Values estimated by a neural network for real and hypothetical materials (not first-principles results):

With ML-hybrid DFT (HSE06), we obtain for NiWC2 (I-42d) a predicted band gap of 0.0 eV.

Calculations on Cr8CdCoO23 (C2/m) with ML-hybrid DFT (HSE06) yield a predicted band gap of 2.7 eV.